Crystal & Space group & System & Theory & Remark & Result \\
\hline
rhombohedral KBrF2 & R-3m, #166 & - & ML-DFT (r2SCAN) & - & bulk modulus 23.3 GPa \\
orthorhombic Er2SnS5 (132) surface & Imm2, #44 & from the bulk band edges & ML-hybrid DFT (HSE06) & 4f levels left out & ionization energy 6.63 eV \\
orthorhombic Zr6CoRh5 & Cmmm, #65 & - & ML-DFT (r2SCAN) & - & plasma frequency 4.37 eV \\
CaYPd4Ti3In3 & C2 & - & ML-DFT (r2SCAN) & - & formation energy -0.61 eV/atom \\
monoclinic CaV2O6 (calcium metavanadate) & C2/m, #12 & Li atom occupying a Ca lattice site (Li_Ca) & ML-hybrid DFT (HSE06) & further charges may be stable & transition level above valence band (0/-1) 0.89 eV \\
monoclinic TaW2ReS8 (31-1) surface & Cm, #8 & - & an ML model of the study of adsorption in HSE06 (starting from r2SCAN+rVV10's structures) & - & adsorption energy of O by HSE06 0.34 eV \\
cubic Na3AlZn6Ga2Se12 & P-43m, #215 & - & ML-r2SCAN+rVV10 & - & formation energy -0.91 eV/atom \\
Sn2NCl8 & C2/m & - & ML-rev-vdW-DF2 & - & predicted band gap 1.29 eV \\
CdI2-type cobalt bromide & - & evaluated at temperature T = 300 K & ML-r2SCAN+U+rVV10 & - & isotopically pure lattice thermal conductivity 4.0 W/(m K) \\
Hf7ZrN10 & I4/m & (001) surface & ML-RPBE & - & adsorption energy of O by RPBE -0.23 eV \\
I4/mmm K2HgO2(001) on a R-3m Bi2Se3(0001) substrate & - & - & ML-r2SCAN+rVV10 with HSE06 band edges & - & valence offset (film less substrate) 0.63 eV \\
P31c Si3N4(10-10) on a R-3m RbTmO2(0001) substrate, coincidence cell 4 & - & - & ML-r2SCAN+rVV10 with HSE06 band edges & 4f levels left out & valence offset (film less substrate) -1.70 eV \\